formula  symmetry  method  bulk modulus [GPa]
Sr8Al7Cu3Si6Pt12  Pm  ML-DFT (r2SCAN)  98
ZnIrSnPd  F4̄3m  ML-DFT (r2SCAN)  177